ML-r2SCAN predicts that Cr4OsIr2Ga(111) surface (Pmm2) has a surface energy σ of 2.4 J m⁻².
ML-r2SCAN gives Ca2MgAl2Si3O12(11-1) surface (P1) a surface energy σ of 1.3 J m⁻².
ML-r2SCAN gives ScCoB(013) surface (Pnma) a surface energy σ of 2.2 J m⁻².
ML-r2SCAN+U gives the (112) surface of Sr2CuO3 (Immm) a surface energy σ of 1.0 J m⁻².
ML-r2SCAN gives Sc6PSe5(20-3) surface (C2/m) a surface energy σ of 0.6 J m⁻².
ML-PBEsol predicts that the (310) surface of Mg3Ir4Al (Im-3m) has a surface energy σ of 2.3 J m⁻².
ML-r2SCAN predicts that CsGe2Sr4Ca2H5S6(112) surface (I4/mmm) has a surface energy σ of 0.5 J m⁻².
ML-r2SCAN predicts that Mo2ZrSi(010) surface (Amm2) has a surface energy σ of 2.4 J m⁻².
ML-r2SCAN predicts that KSn2I4Br(001) surface (Cmcm) has a surface energy σ of 0.1 J m⁻².
ML-r2SCAN+rVV10 predicts that the (11-1) surface of K2ScPuTe4 (P2/m) has a surface energy σ of 0.4 J m⁻².
ML-r2SCAN gives the (111) surface of B3AlAs4 (P-43m) a surface energy σ of 1.4 J m⁻².
ML-r2SCAN predicts that Zr8Cu7Pb3F52(0001) surface (P6_3/mcm) has a surface energy σ of 0.3 J m⁻².
ML-r2SCAN gives CoZnAl2(11-26) surface (R-3m) a surface energy σ of 1.5 J m⁻².
ML-r2SCAN+rVV10 predicts that RhPS(001) surface (Pbca) has a surface energy σ of 1.2 J m⁻².
ML-r2SCAN gives ordered Sr0.5Ca0.5Mg0.5Zn0.5(100) surface (F-43m) a surface energy σ of 0.7 J m⁻².
ML-r2SCAN predicts that Y6Rh5In(031) surface (Immm) has a surface energy σ of 1.3 J m⁻².
ML-r2SCAN predicts that YBiSb2Te6(10-14) surface (R3m) has a surface energy σ of 0.3 J m⁻².
ML-PBEsol predicts that Hf2Al5Ge(110) surface (Cmmm) has a surface energy σ of 1.6 J m⁻².
ML-r2SCAN+rVV10 gives LiY2CuSe4(10-14) surface (R3m) a surface energy σ of 0.6 J m⁻².
ML-r2SCAN gives the (11-21) surface of ScAgGa (P-62m) a surface energy σ of 1.3 J m⁻².
ML-LDA predicts that RhTi2(21-30) surface (P6/mmm) has a surface energy σ of 2.4 J m⁻².
ML-r2SCAN+rVV10 predicts that B1 RaS(110) surface has a surface energy σ of 0.6 J m⁻².
ML-r2SCAN predicts that Li9Co7Ge7PbO31(010) surface (Cc) has a surface energy σ of 1.4 J m⁻².
ML-r2SCAN gives the (001) surface of BiGa2O5 (P4/nmm) a surface energy σ of 0.5 J m⁻².
ML-PBEsol gives the (10-11) surface of AlHf3N4 (P63/mmc) a surface energy σ of 2.0 J m⁻².
ML-r2SCAN gives Hf2TaW3(21-31) surface (R-3m) a surface energy σ of 3.2 J m⁻².
ML-r2SCAN predicts that Mg2VN3(102) surface (Cc) has a surface energy σ of 1.7 J m⁻².
ML-r2SCAN+rVV10 gives ScSi2O6(001) surface (P2/c) a surface energy σ of 0.8 J m⁻².
ML-r2SCAN gives ordered Ta0.25Nb0.75N(010) surface (Cmmm) a surface energy σ of 1.4 J m⁻².
ML-r2SCAN+rVV10 gives In4BiTe2(100) surface (C2/m) a surface energy σ of 0.3 J m⁻².
ML-r2SCAN+rVV10 predicts that TaAgZn2(101) surface (P4/mmm) has a surface energy σ of 2.0 J m⁻².
ML-r2SCAN predicts that Zr12Au4N9Bi6(0001) surface (P31m) has a surface energy σ of 0.2 J m⁻².